These calculated values have been blurred a little, so none is exact.

Result for the selenium impurity occupying germanium site 5 in plane 3, surrounded by 2 Ge and 2 Si, at an amorphous Ti₀.₅₀(Si,Ge)0.50 contact on Si₀.₅Ge₀.₅ (wide sample 7), approximate r²SCAN (VASP, relaxed) level, shift of the electron barrier: about -0.39 eV.
Question: For the InAs₁₋ₓPₓ (x = 0.625)/In₀.₉₃₇₅Al₀.₀₆₂₅As₀.₂₅P₀.₇₅ heterojunction, coherently strained to (001)-oriented InP, what is the hole barrier from the first layer into the second in approximate HSE06 + SOC? Answer: 0.2 eV.
With exchange and correlation described by approximate r2SCAN, the lowest energy found relative to the nearest pair (charge -3, 3.52 Å apart) for the F-vacancy pair (F_O–v_Hf) in ferroelectric orthorhombic HfO₂ (remark: F_O–v_Hf can rearrange into a lower defect) is 1.15 eV.
Using approximate r²SCAN (VASP, relaxed), we find that the shift of the electron barrier for the B dopant occupying Si site 2 in plane 2 of an amorphous Ti₀.₅₀Si₀.₅₀ contact to Si (1 Ti and 3 Si nearest neighbors, sample 16) is 0.1 eV.
Entry for La migration by the vacancy mechanism in Al2O3 (C2/m, θ-phase, on Al's site, paired with a vacancy of Al, charge -3) (remark: The r2SCAN search in the smaller supercell gave a path whose top lies 0.3 eV above this path's highest saddle in that same cell): approximate r2SCAN upper bound on the migration barrier (within the (1 0 0) plane) = about 3.07 eV.
We report the approximate HSE06 migration barrier (within the (0 0 1) plane) for Sb hopping between interstitial positions in hexagonal BN (charge state -1) (remark: The lowest form's or the saddle's largest moves, in the smaller cell and then in HSE06, add up to over 0.8 Å, so HSE06's value is less sure) as 0.33 eV.
When Hf hopping between interstitial positions in zircon-type ZrSiO₄ (charge state +2) (remark: In r2SCAN a form with the displaced host atom further from the guest, or the host further rearranged, lies up to 0.1 eV below the lowest compact form) is treated with approximate r2SCAN, the upper bound on the migration barrier (in all three dimensions) is about 2.4 eV.
As for P for Si in plane 3 (site 1, with 4 Si as neighbours) at a contact of amorphous Ti0.33Si0.67 on Si, sample 4, the segregation energy from the bulk with approximate r²SCAN (Ansatz, unrelaxed) comes out at -0.67 eV.
This section concerns the Lu-Ti pair (Lu_Hf–Ti_Hf) in m-HfO₂, whose binding energy (positive if they attract) (Lu_Hf(-1) + Ti_Hf(-2) → Lu_Hf–Ti_Hf(-3)) in approximate PBE0 is -0.57 eV.
Q: What is the approximate HSE06 transition level above valence band (+2/+1) for the P-vacancy pair (P_C–v_C) in 4H-SiC? A: about 0.79 eV.
When sulfur occupying the arsenic site at the boundary between the In₀.₂₅Ga₀.₇₅As layer and the underlying GaAs(001) (areal density 1.56 × 10¹⁴ cm⁻²) is treated with approximate HSE06, the segregation energy (from the interior of GaAs) is -0.14 eV.
The approximate r²SCAN+rVV10 data give the work of separation for P63/mmc K3P(10-10) on C2/m As2Te3(100) as 0.7 J/m².
The predicted migration barrier (in all three dimensions) for v_Te-mediated P_Te diffusion in zinc-blende CdTe (charge state +1), using approximate HSE06, is 1.64 eV.
When the P-Ta pair (P_S–Ta_Mo) in 2H-MoS₂ (P6₃/mmc) is treated with approximate r2SCAN, the transition level above valence band (-1/-2) is about 0.3 eV.
[approximate r2SCAN] The metastable transition level above valence band (-2/-3) for the F-vacancy pair (F_O–v_O) in o-HfO₂ (Pca2₁) is about 4.9 eV.
